Machine-learning estimates, not calculations

At the ML-predicted DFT-HSE06 level, a complex of a Cl interstitial defect and Cd incorporated on the Mg sublattice in magnesium oxide (remark: shallow levels aren't counted) shows a (-/0) CTL above the VBM of 4.24 eV.

At the estimated DFT-HSE06 level, a complex of Hf incorporated on the Al sublattice and Cl incorporated on the As sublattice in aluminum arsenide (remark: shallow levels aren't counted) shows a (0/+) CTL above the VBM of 1.72 eV.

According to ML-estimated DFT-HSE06, a complex of Cu incorporated on the Hf sublattice and Al incorporated on the Hf sublattice in HZO in Pc, No. 7 (ordered alloy structure) has a pairing energy (energy released on pairing) for Al_Hf (q = -1) + Cu_Hf (q = -2) ⇌ (Al_Hf-Cu_Hf) (q = -3) of 0.21 eV.

According to estimated DFT-HSE06, a complex of a vanadium interstitial defect and Sb incorporated on the Si sublattice in 4H-silicon carbide in P6_3mc, No. 186 (remark: shallow levels aren't counted) has a (3+/4+) CTL above the VBM of 0.03 eV.

At the ML-estimated DFT-HSE06 level, a complex of an In self-interstitial and Y incorporated on the In sublattice in indium phosphide shows a pairing energy (energy released on pairing) for Y_In (q = 0) + In_i (q = +1) ⇌ (Y_In-In_i) (q = +1) of 0.23 eV.

At the surrogate DFT-HSE06 level, a complex of an O self-interstitial and a Cr interstitial defect in α-alumina shows a pairing energy (energy released on pairing) for EF = Ev + Eg/2 of 1.86 eV.

According to surrogate DFT-HSE06, a complex of S incorporated on the P sublattice and Nb incorporated on the Ga sublattice in gallium phosphide (remark: shallow levels aren't counted) has a (0/+) CTL above the VBM of 1.65 eV.

According to ML-DFT-r2SCAN, Vac_Zn-mediated Y_Zn diffusion in zinc oxide (q=-1) has a migration barrier of 1.33 eV.

According to ML-DFT-HSE06, a complex of Lu incorporated on the Hf sublattice and B incorporated on the Hf sublattice in o-hafnium oxide in Pca2_1, No. 29 has a pairing energy (energy released on pairing) for B_Hf (q = -3) + Lu_Hf (q = -1) ⇌ (B_Hf-Lu_Hf) (q = -4) of -0.19 eV.

According to surrogate DFT-HSE06, diffusion of interstitial B in monoclinic zirconia in P2_1/c, No. 14 (q=-1) has a migration barrier of 1.83 eV.

According to ML-DFT-HSE06, a complex of an O self-interstitial and Cl incorporated on the O sublattice in rhombohedral perovskite lanthanum aluminate has a pairing energy (energy released on pairing) for neutral defects of 2.06 eV.

According to surrogate DFT-HSE06, Sn on Ga's site next to interstitial Be in β-Ga2O3 in C2/m has a pairing energy (energy released on pairing) for n-type limit, EF = Ec of 0.29 eV.

At the ML-DFT-HSE06 level, a complex of Re incorporated on the Mo sublattice and Hf incorporated on the Mo sublattice in 2H-molybdenum disulfide in P6_3/mmc, No. 194 shows a pairing energy (energy released on pairing) for Hf_Mo (q = -2) + Re_Mo (q = +1) ⇌ (Hf_Mo-Re_Mo) (q = -1) of 0.9 eV.

At the ML-DFT-HSE06 level, a complex of Te incorporated on the N sublattice and Cu incorporated on the Ga sublattice in gallium nitride shows a pairing energy (energy released on pairing) for Cu_Ga (q = 0) + Te_N (q = +2) ⇌ (Cu_Ga-Te_N) (q = +2) of 2.14 eV.

At the surrogate DFT-HSE06 level, a complex of a C interstitial defect and Se incorporated on the Si sublattice in zinc-blende GeSi in F-43m, No. 216 (ordered alloy structure) shows a pairing energy (energy released on pairing) for Se_Si (q = +2) + C_i (q = 0) ⇌ (Se_Si-C_i) (q = +2) of 0.5 eV.

According to ML-DFT-HSE06, interstitial Cu next to interstitial vanadium (V, which isn't a vacancy) in diamond cubic Si in Fd-3m (remark: shallow levels aren't counted) has a (0/+) CTL above the VBM of 0.69 eV.